Estimates, from a fitted model

Columns: ML-estimated a-axis lattice constant [Å]; ML-estimated linear coefficient of thermal expansion [10⁻⁶/K]
YbNb2 (space group Fd-3m) is 7.83, 9.4
Nb6Tl2SbCl18 (space group R-3) is 10.42, 21.7
LiSn1.6Au0.4Pd (space group Fm-3m) is 7.02, 18.1
NiLuCu4 (space group F-43m) is 6.134, 14.4
Ti3Sn3C (space group Fd-3m) is 10.94, 11.2
CdSn0.25Ge0.75N2 (space group I-42d) is 5.509, 4.8
Mg2Cs2C6S6N6O3 (space group P63cm) is 9.20, 21.3
Ni4Cu3TbO12 (space group Im-3) is 7.69, 9.3
Rb3Y2F9 (space group P63/mmc) is 6.77, 24.6
IrGe2 (space group R-3m) is 5.532, 10.2
CoSrSi (space group I41md) is 4.168, 14.3
Co2Mn7 (space group P-3m1) is 4.485, 13.7
ClH2 (space group I4/mmm) is 5.202, 41.8
PbPr2Ge2 (space group P4/mbm) is 7.68, 15.2
Li2.24In1.38Ag0.323Pt0.057 (space group F-43m) is 8.86, 27.4
Cr3Sr5F19 (space group I4cm) is 7.46, 16.9